ML-HSE06 + spin-orbit coupling gives the interface of InGaP (68.75% In) with HgCdSe (43.75% Hg), coherently strained to (001)-oriented GaSb (remark: this method failed a lab check) a valence-band edge of the first layer above that of the second layer of 0.30 eV.

ML-r2SCAN predicts that Ba3RhAs3 [F-43m] has a plasma frequency of 1.71 eV.